Estimates, from a fitted model

# ML-estimated formation enthalpy [eV per atom]; ML-estimated Debye temperature [K]
NdNbBi6O13: -1.83 277
Pb11O3: -0.41 120
K3P3S2F14: -2.67 201
LiGe3: -0.12 320
BiSBr0.28Cl0.72: -0.68 160
In2Ge: 0.00 159
Al11Y3: -0.40 410
CrSr5O8: -2.87 382
CoVS4: -0.71 384
Te2SiH4O10: -1.45 421
Na2Si4S9: -1.00 281
Na3Ta3(BO6)2 (P-62m): -2.81 456
Sb0.8P0.2: 0.00 206
Fe2Pb5: 0.16 152
V2Cu: 0.04 416
CeCGeS6: -0.81 227